Am3GaN (Pm-3m, no. 221)
functional: ML-DFT-r2SCAN
transverse sound speed: 1.94 km/s

In5Si2Te2 (Cmce, no. 64)
functional: ML-DFT-r2SCAN
transverse sound speed: 1.57 km/s

ZrAuGaNb (Pmmm)
functional: ML-DFT-r2SCAN
transverse sound speed: 2.10 km/s

Sc6Ir7Al16 (Fm-3m, no. 225)
functional: ML-DFT-r2SCAN
transverse sound speed: 3.31 km/s

TbYSc2Fe4Si4C2 (Immm, no. 71)
functional: ML-DFT-r2SCAN
transverse sound speed: 3.85 km/s

Al10Fe15Cu16Ni6Pd3 (P4/mmm, no. 123)
functional: ML-DFT-r2SCAN
transverse sound speed: 2.87 km/s

GeTe2 (germanium ditelluride) (P-3m1, no. 164)
functional: ML-r2SCAN+rVV10
transverse sound speed: 1.33 km/s

Y2Mn4InO (P-3m1)
functional: ML-DFT-r2SCAN
transverse sound speed: 2.88 km/s

MnCoPt (P-3m1)
functional: ML-DFT-r2SCAN
transverse sound speed: 2.41 km/s

Zr3Co2Al4 (P-6)
functional: ML-DFT-r2SCAN
transverse sound speed: 3.54 km/s

Ca2AlV3Mo2O11 (Cc, no. 9)
functional: ML-r2SCAN+U
transverse sound speed: 3.62 km/s

BaYNi2P2 (P-3m1, no. 164)
functional: ML-DFT-r2SCAN
transverse sound speed: 2.95 km/s